Neural-network predictions for real and hypothetical materials (not calculations)

With ML-r²SCAN+rVV10 with HSE06 band edges, we obtain for the Ag (100)/1L MoSe2 junction (remark: this method failed a lab check) an electron barrier of 0.53 eV.
Calculations on the Cu3Au (111)/1L MoSSe (Se side down) junction with ML-r²SCAN+rVV10 with HSE06 band edges (remark: this method failed a lab check) yield an electron barrier of 0.76 eV.
Calculations on the CoSi2 (111)/1L α-In2Se3 (octahedral In down) junction with ML-r²SCAN+rVV10 with HSE06 band edges (remark: this method failed a lab check) yield an electron barrier of -0.38 eV.
With ML-r²SCAN+rVV10 with HSE06 band edges, we obtain for the Ni (100)/1L MoSe2 junction (remark: this method failed a lab check) an electron barrier of 0.83 eV.
With ML-r²SCAN+rVV10 with HSE06 band edges, we obtain for the TaS2/1L TiS3 junction (remark: this method failed a lab check) an electron barrier of 0.95 eV.
With ML-r²SCAN+rVV10 with HSE06 band edges, we obtain for monolayer MoSe2 on Ir(110) (remark: this method failed a lab check) an electron barrier of 0.89 eV.
Calculations on the Ni (100)/1L WSSe (S side down) junction with ML-r²SCAN+rVV10 with HSE06 band edges (remark: this method failed a lab check) yield an electron barrier of 0.70 eV.
With ML-r²SCAN+rVV10 with HSE06 band edges, we obtain for the CoSi2 (110)/1L HfSe2 junction (remark: this method failed a lab check) an electron barrier of 0.30 eV.
With ML-r²SCAN+rVV10 with HSE06 band edges, we obtain for monolayer GaS on Ir(110) (remark: this method failed a lab check) an electron barrier of 0.93 eV.
Calculations on the Sb (01-12)/1L HfS2 junction with ML-r²SCAN+rVV10 with HSE06 band edges (remark: this method failed a lab check) yield an electron barrier of 0.25 eV.
With ML-r²SCAN+rVV10 with HSE06 band edges, we obtain for the Tl (0001)/1L MoTe2 junction (remark: this method failed a lab check) an electron barrier of 0.35 eV.
With ML-r²SCAN+rVV10 with HSE06 band edges, we obtain for the Rh (111)/1L ZrNCl junction (remark: this method failed a lab check) an electron barrier of 0.25 eV.
Calculations on the TiTe2/1L PdSe2 junction with ML-r²SCAN+rVV10 with HSE06 band edges (remark: this method failed a lab check) yield an electron barrier of 1.28 eV.
With ML-r²SCAN+rVV10 with HSE06 band edges, we obtain for the Ti3C2Cl2/1L MoSSe (Se side down) junction (remark: this method failed a lab check) an electron barrier of 1.00 eV.
With ML-r²SCAN+rVV10 with HSE06 band edges, we obtain for the Sb (01-12)/1L WSSe (Se side down) junction (remark: this method failed a lab check) an electron barrier of 0.94 eV.
With ML-r²SCAN+rVV10 with HSE06 band edges, we obtain for the Zn (10-10)/1L GaTe junction (remark: this method failed a lab check) an electron barrier of 0.70 eV.
With ML-r²SCAN+rVV10 with HSE06 band edges, we obtain for the VN (100)/1L GaS junction (remark: this method failed a lab check) an electron barrier of 0.40 eV.
Calculations on the CoSi2 (110)/1L WSe2 junction with ML-r²SCAN+rVV10 with HSE06 band edges (remark: this method failed a lab check) yield an electron barrier of 0.86 eV.
Calculations on the Fe (100)/1L BiOBr junction with ML-r²SCAN+rVV10 with HSE06 band edges (remark: this method failed a lab check) yield an electron barrier of -0.70 eV.
Calculations on the VS2/1L ZrS2 junction with ML-r²SCAN+rVV10 with HSE06 band edges (remark: this method failed a lab check) yield an electron barrier of 0.59 eV.
With ML-r²SCAN+rVV10 with HSE06 band edges, we obtain for monolayer PtTe2 on Nb2CS2 (remark: this method failed a lab check) an electron barrier of 1.02 eV.
Calculations on the RhTe2/1L PtS2 junction with ML-r²SCAN+rVV10 with HSE06 band edges (remark: this method failed a lab check) yield an electron barrier of 0.88 eV.
With ML-r²SCAN+rVV10 with HSE06 band edges, we obtain for the NiSi2 (110)/1L HfSe2 junction (remark: this method failed a lab check) an electron barrier of 0.30 eV.
Calculations on monolayer arsenene on PtTe with ML-r²SCAN+rVV10 with HSE06 band edges (remark: this method failed a lab check) yield an electron barrier of 1.10 eV.